According to ML-HSE06 + spin-orbit coupling, Al0.4375Ga0.5625N/In0.125Al0.4375Ga0.4375N on GaN(0001) (remark: this method failed a lab check) has a barrier height for electrons going from Al0.4375Ga0.5625N to In0.125Al0.4375Ga0.4375N of -0.40 eV.
According to ML-r2SCAN, H-terminated diamond(110) contacted by MoAl5 has an interfacial energy of 0.65 J m⁻².